# Surrogate-model predictions for real and hypothetical materials

Oxygen-site nitrogen (N_{O}) in orthorhombic CaO3Sr2 [Immm] was studied in ML-DFT-HSE06 (remark: further charges may be stable), where its transition level above valence band (+1/0) equals 1.0 eV.
Si0.59B0.31Al0.1O1.26N0.36 glass was studied in ML-r2SCAN with HSE06's shift (remark: a learned potential made the glass; this method failed a lab check), where its estimated Tauc gap equals 5.8 eV.
Within ML-r2SCAN+rVV10, the (211) surface plane of cubic Cd30Se32Ti [P-43m] is found to have a surface energy of 0.6 J/m2.
Within ML-r2SCAN+rVV10, monolayer PdSe2 on NiSi2(110) is found to have a unrelaxed work of separation of 1.5 J/m².
Within ML-DFT-HSE06, SiO2–Al2O3–La2O3 glass (65.8 mol% SiO2, 27.5 mol% Al2O3, 6.7 mol% La2O3) (remark: a learned potential made the glass) is found to have an estimated gap with tail states of 5.6 eV.
monoclinic Er5O12Pt2 [C2/m] was studied in ML-DFT-r2SCAN (remark: without LO-TO splitting), where its highest zone-center phonon equals 689 cm-1.
The (221) surface plane of cubic Mg2Pt [Fm-3m] was studied in ML-r2SCAN+rVV10, where its surface energy equals 1.2 J/m2.
the In0.875Ga0.125As0.4375P0.5625–In0.3125Al0.6875As0.5625Sb0.4375 heterointerface on AlSb(001) was studied in ML-HSE06 + spin-orbit coupling (remark: this method failed a lab check), where its electron barrier from the first layer into the second equals 0.8 eV.
Cs on P's site in Cs3Li2MgPSeS [Pmn21] (in the growth that favours it most) was studied in ML-r2SCAN+rVV10 with HSE06 band edges (remark: further charges may be stable), where its formation energy with Fermi level in mid gap equals 2.6 eV.
The (0001) surface plane of trigonal AlBiSn2 [P3m1] was studied in ML-DFT-r2SCAN, where its work function equals 4.3 eV.
tetragonal S4Sc5Sn [I4/m] was studied in ML-r2SCAN+rVV10, where its shear modulus equals 57 GPa.
Within ML-DFT-r2SCAN, TlIn3S5 [P21/m] is found to have an electron effective mass of 0.6 m_e.
Sr21Ge41S38 glass (at.%) was studied in ML-r2SCAN+rVV10 (remark: a learned potential made the glass), where its Young's modulus equals 41 GPa.
The (011) surface of Mn2FeO3 [Ibam] was studied in ML-r2SCAN+U, where its ionization potential equals 4.2 eV.
Al on Mg's site in Mg3CdTe4 [P-4m2] (in the growth that favours it most) was studied in ML-r2SCAN+rVV10 with HSE06 band edges (remark: further charges may be stable), where its formation energy with Fermi level in mid gap equals 0.0 eV.
Within ML-DFT-r2SCAN, amorphous Zr68Al20Y12 oxide (remark: a learned potential made the glass) is found to have a static dielectric constant of 20.
A neutral ruthenium vacancy (V_{Ru}) in tetragonal FeRu2Si2W [P4/mmm] (Ru-rich limit) was studied in ML-DFT-r2SCAN, where its formation energy equals 1.4 eV.
Ge41Se29S30 glass (at.%) was studied in ML-r2SCAN with HSE06's shift (remark: a learned potential made the glass; this method failed a lab check), where its estimated Tauc gap equals 1.5 eV.
Within ML-DFT-r2SCAN, a crystalline IrNi gate on amorphous ZrO2 (remark: a learned potential made the glass) is found to have a unrelaxed work of separation of 1.6 J/m².
Within ML-DFT-r2SCAN, tetragonal AlMn2NiSi2Ti2 [P-4m2] is found to have a bulk modulus of 179 GPa.
a bilayer of InTeI was studied in ML-r2SCAN+rVV10 (remark: this method failed a lab check), where its work of separation equals 0.20 J/m².
Within ML-DFT-HSE06, amorphous Ge17Sb20Se33Te30 (remark: a learned potential made the glass) is found to have an estimated gap without tail states of 1.6 eV.
A neutral gallium vacancy (V_{Ga}) in orthorhombic GaLaPd2 [Pnma] (Ga-rich limit) was studied in ML-DFT-r2SCAN, where its formation energy equals 1.9 eV.
tetragonal Cl2Cs3F [I4/mmm] was studied in ML-DFT-r2SCAN, where its electron effective mass equals 0.4 m_e.
An isolated S impurity in hexagonal C (carbon) [P6_3/mmc] was studied in ML-r2SCAN+rVV10, where its heat of solution from its element equals 4.5 eV.
Ca2NiF6 [Cmce] was studied in ML-DFT-HSE06, where its electronic permittivity equals 2.2.
monolayer MoTe2 on Al(111) was studied in ML-r2SCAN+rVV10, where its unrelaxed work of separation equals 0.4 J/m².
C11H18N2O2 [P-1] was studied in ML-r2SCAN+rVV10, where its electron effective mass equals 6 m_e.
Within ML-r2SCAN on a learned potential's paths, As migration by the interstitial mechanism in AlVAsO6 [P42nm] (charge: 2, path: the easiest) is found to have a migration barrier of 1.0 eV.
Within ML-r2SCAN+rVV10, In15As11Sb27S47 glass (at.%) (remark: a learned potential made the glass) is found to have a density of 4.6 g/cm³.
1L-Sb2Te3 in contact with ZrSiS was studied in ML-r2SCAN+rVV10, where its unrelaxed work of separation equals 0.3 J/m².
Within an ML model of a learned potential, amorphous Si78Sr17Sc5 oxide is found to have a density of 2.7 g/cm³.